Estimated by a model fitted to DFT

| compound | system | functional | remark | result |
|---|---|---|---|---|
| SiC | As on interstitial sites in charge state +1, 4H | surrogate r2SCAN | - | migration enthalpy 2.53 eV |
| polar orthorhombic HfO2 | 1NN complex of W occupying one Hf site with one Zr atom in place of a host Hf atom | estimated HSE06 | shallow levels aren't counted | +2/+1 level relative to the VBM 2.99 eV |
| monoclinic ZrO2 | extra O atom between lattice sites and C on the Zr sublattice on neighbouring sites | ML-HSE06 | shallow levels aren't counted | 0/-2 thermodynamic level (from VBM) 2.26 eV |